Machine-learning estimates

Calculations on Zr<sub>3</sub>Au on top of InAlAs<sub>2</sub>(110) with ML-r2SCAN with HSE06 band edges (remark: this method failed a lab check) yield a Φ<sub>Bn</sub> of 0.40 eV.
Calculations on ScSn<sub>2</sub> on top of c-BN(001) with ML-r2SCAN with HSE06 band edges (remark: this method failed a lab check) yield a Φ<sub>Bn</sub> of 3.02 eV.
With ML-r2SCAN with HSE06 band edges, we obtain for WN on top of Si(111) (remark: this method failed a lab check) a Φ<sub>Bn</sub> of 0.32 eV.
Calculations on VPt2 on BP(001) with ML-r2SCAN with HSE06 band edges (remark: this method failed a lab check) yield a Φ<sub>Bn</sub> of 1.27 eV.